# Properties predicted by machine learning (not simulated directly)

At the ML-r2SCAN+rVV10 level, C7H6AuF3Sb2 (I4/mmm) shows a mh of 0.80 m0.
According to ML-RPBE, the Ba2NiIrZn6(0001) surface (R-3m) has a H adsorption energy (RPBE) of -0.33 eV.
According to ML-r2SCAN, Li6Gd2HoH5 (Pm-3m) has a bulk elastic modulus of 39.3 GPa.
According to ML-r2SCAN+rVV10, a-Ge49S30Te21 (remark: a learned potential made the glass) has an elastic modulus (E) of 31.3 GPa.
At the ML-r2SCAN level, the (100) surface of Sc6Cu3Ag3Pd5 (I41/a) shows a ΔE_OOH* (r2SCAN) of 1.50 eV.
According to ML-r2SCAN+rVV10, a-SnO2-Ta2O5-Ga2O3-Al2O3 (21.5 mol% Ta2O5, 6.7 mol% Ga2O3 and 6 mol% Al2O3, balance SnO2) (remark: a learned potential made the glass) has an elastic modulus (E) of 117 GPa.
According to ML-r2SCAN+U, MgMn3TiO8 (P1) has a predicted bandgap energy of 1.11 eV.
According to ML-HSE06, HgCdCl2 (P-31m) has a predicted bandgap energy of 2.01 eV.
According to ML-r2SCAN, the AgAuS2(100) surface (I4122) has a surface energy γ of 0.31 J m⁻².
At the ML-r2SCAN level, the Sc3O(10-13) surface (P63/mmc) shows a work function Φ of 3.35 eV.
At the ML-r2SCAN+rVV10 level, a-As50Sb4Te46 (remark: a learned potential made the glass) shows a dens. of 5.37 g cm⁻³.
According to ML-HSE06 with spin–orbit coupling, In0.8125Al0.1875As/CdS0.8125Se0.1875 on InP(001) (remark: this method failed a lab check) has a CBM of CdS0.8125Se0.1875 relative to In0.8125Al0.1875As of -0.07 eV.